| crystal | theory | remark | hole barrier from the first layer into the second [eV] |
|---|---|---|---|
| K0.5Na0.5NbO3/AgTaO3 on LaGa0.25Sc0.75O3(001) | an ML model of a dielectric-dependent hybrid + SOC | this method failed a lab check | -0.38 |
| β-(In₀.₁₂₅Ga₀.₈₇₅)₂O₃/β-(Al₀.₆₂₅Ga₀.₃₇₅)₂O₃ heterostructure on a (010) β-Al₀.₂₅In₀.₂₅Ga₁.₅O₃ substrate | an ML model of a dielectric-dependent hybrid + SOC | this method failed a lab check | 0.02 |
| Ba₀.₅Pb₀.₅ZrO₃/Ba₀.₅Pb₀.₅SnO₃ heterostructure on a (001) BaZrO₃ substrate | an ML model of a dielectric-dependent hybrid + SOC | this method failed a lab check | 0.50 |
| KTaO3/CaZrO3 on LaAl0.75Sc0.25O3(001) | an ML model of a dielectric-dependent hybrid + SOC | this method failed a lab check | 0.09 |
| PbTiO₃/KTa₀.₇₅Sb₀.₂₅O₃ heterostructure on a (001) LSAT substrate | an ML model of a dielectric-dependent hybrid + SOC | this method failed a lab check | 1.71 |
| β-Al₀.₅In₀.₅GaO₃/β-Al₀.₇₅In₀.₂₅GaO₃ heterostructure on a (010) β-Al₁.₂₅Ga₀.₇₅O₃ substrate | an ML model of a dielectric-dependent hybrid + SOC | this method failed a lab check | 0.24 |
| β-Al₀.₇₅In₀.₂₅GaO₃/β-Al₁.₂₅In₀.₅Ga₀.₂₅O₃ heterostructure on a (001) β-Ga₂O₃ substrate | an ML model of a dielectric-dependent hybrid + SOC | this method failed a lab check | 0.07 |
| BaTi0.5Ge0.5O3/PbZr0.5Ti0.5O3 on CaZrO3(001) | an ML model of a dielectric-dependent hybrid + SOC | this method failed a lab check | -0.94 |
| β-(Al₀.₁₂₅Ga₀.₈₇₅)₂O₃/β-Al₁.₂₅In₀.₂₅Ga₀.₅O₃ heterostructure on a (010) β-AlIn₀.₂₅Ga₀.₇₅O₃ substrate | an ML model of a dielectric-dependent hybrid + SOC | this method failed a lab check | 0.18 |
| β-(In₀.₁₂₅Ga₀.₈₇₅)₂O₃/β-Al₀.₅In₀.₅GaO₃ heterostructure on a (001) β-Al₀.₇₅Ga₁.₂₅O₃ substrate | an ML model of a dielectric-dependent hybrid + SOC | this method failed a lab check | -0.24 |
| Sr0.5Pb0.5SnO3/LaScO3 on Ba0.5Sr0.5Zr0.75Sn0.25O3(001) | an ML model of a dielectric-dependent hybrid + SOC | this method failed a lab check | 0.36 |
| Ca₀.₅Pb₀.₅Zr₀.₇₅Ti₀.₂₅O₃/YGa₀.₅In₀.₅O₃ heterostructure on a (001) Sr₀.₅Pb₀.₅Ti₀.₇₅Ge₀.₂₅O₃ substrate | an ML model of a dielectric-dependent hybrid + SOC | this method failed a lab check | 1.29 |
| CaSnO₃/Ca₀.₅Pb₀.₅ZrO₃ heterostructure on a (001) Sr₀.₅Pb₀.₅HfO₃ substrate | an ML model of a dielectric-dependent hybrid + SOC | this method failed a lab check | -1.64 |
| β-Ga2O3/β-Al0.5In0.5GaO3 on β-Al0.25Ga1.75O3(001) | an ML model of a dielectric-dependent hybrid + SOC | this method failed a lab check | -0.26 |
| β-Al₁.₂₅In₀.₂₅Ga₀.₅O₃/β-Al₀.₇₅In₀.₂₅GaO₃ heterostructure on a (010) β-Ga₂O₃ substrate | an ML model of a dielectric-dependent hybrid + SOC | this method failed a lab check | -0.16 |
| Na₀.₅Ag₀.₅NbO₃/Sr₀.₅Ca₀.₅HfO₃ heterostructure on a (001) NdGaO₃ substrate | an ML model of a dielectric-dependent hybrid + SOC | this method failed a lab check | 1.17 |